Calculated results with some random noise added

approximate r2SCAN predicts that interstitial He atoms, q = 0 in ZrSiO4 in I41/amd (zircon-type) has a migration barrier (along [0 0 1]) of 0.7 eV.

approximate r2SCAN predicts that F in interstitial configuration [-1] in TiO2 in P42/mnm (rutile) (remark: In r2SCAN a form with the displaced host atom further from the guest, or the host further rearranged, lies up to 0.2 eV below the lowest compact form) has a rate-limiting migration barrier (along [0 0 1]) of 0.16 eV.

approximate r2SCAN gives Ti interstitial carrying total charge +2 in bixbyite Y2O3 (unpaired electrons: 2) an activation energy for migration (in all three dimensions) of 2.36 eV.

approximate r2SCAN gives Cr_int in the +2 charge state in Si3N4 in P63/m (β-phase, unpaired electrons: 4) a diffusion barrier (along [0 0 1]) of 0.63 eV.

approximate HSE06 gives Y on the Al site paired with a Al vacancy [-3] in α-Al2O3 a migration barrier (in all three dimensions) of 2.58 eV.

approximate r2SCAN predicts that Pd(i) carrying total charge 0 in rhombohedral LaAlO3 has a diffusion barrier (in all three dimensions) of 0.51 eV.

approximate r2SCAN gives the interstitial B atom [+1] in bulk 2H-WSe2 a migration barrier (within the (0 0 1) plane) of 0.48 eV.

approximate r2SCAN gives migration of interstitial H in GaAs in F-43m (zinc-blende, charge -1) a migration energy (in all three dimensions) of 0.88 eV.

approximate r2SCAN predicts that Au in interstitial configuration in charge state +1 in SiGe (ordered zinc-blende) has a migration barrier (in all three dimensions) of 0.39 eV.

approximate HSE06 gives Pt_int with charge 0 in ZnO in P63mc (wurtzite) a long-range migration barrier (within the (0 0 1) plane) of 1.17 eV.

approximate r2SCAN gives the +2 state of Cu_i in HfSiO4 (zircon-type, unpaired electrons: 1) a hopping barrier for long-range diffusion (along [0 0 1]) of 0.04 eV.

approximate r2SCAN gives the interstitial La atom, q = +3 in BeO in P63mc (wurtzite) a hopping barrier for long-range diffusion (in all three dimensions) of 2.83 eV.

approximate r2SCAN predicts that migration of interstitial Pd in Sc2O3 in Ia-3 (bixbyite, charge 0) has a migration energy (in all three dimensions) of 0 eV.

approximate r2SCAN predicts that Mo on the Ta site paired with a Ta vacancy in WC-type TaN has a rate-limiting migration barrier (within the (0 0 1) plane) of 3.98 eV.

approximate HSE06 gives Mn atom at an interstitial site in charge state 0 in HfO2 (polar orthorhombic, unpaired electrons: 1) (remark: If the spin changes on the way, to 3 unpaired electrons, the barrier in r2SCAN could be as low as 1.61 eV; If the spin changes on the way, to 3 unpaired electrons, the barrier in HSE06 could be as low as 1.47 eV) an energy barrier for diffusion (excluding formation) (along [0 0 1]) of 1.76 eV.

approximate HSE06 predicts that migration of interstitial As in C in Fd-3m (diamond-cubic, charge -1) (remark: The program warned of excitonic_instability at the lowest form or on the highest hop, so an electronic state may not be the lowest; At the highest saddle the closed shell isn't the lowest electronic state; If the spin changes on the way, to 2 unpaired electrons, the barrier in r2SCAN could be as low as 7.31 eV; If the spin changes on the way, to 2 unpaired electrons, the barrier in HSE06 could be as low as 7.57 eV) has a migration barrier (in all three dimensions) of 8.32 eV.